Surrogate-model predictions for materials that may not exist (not simulated directly):

Formula	Symmetry	System	Functional	Remark	Result
Y$_{4}$Mn$_{3}$C$_{5}$	P-1	-	ML-r2SCAN	-	bulk modulus 112 GPa
LaFe$_{2}$Rh$_{9}$	P6/mmm	-	ML-r2SCAN	-	bulk modulus 198 GPa
P4/nmm CuMnAs(001) on R-3m MgCN2(11-20), fit 3	-	-	ML-r2SCAN+rVV10	this method failed a lab check	work of separation 0.83 J/m²
ordered Mg$_{0.25}$Zn$_{0.75}$Te	P-43m	T = 300 K	ML-r2SCAN	-	isotopically pure lattice thermal conductivity 13.0 W/(m K)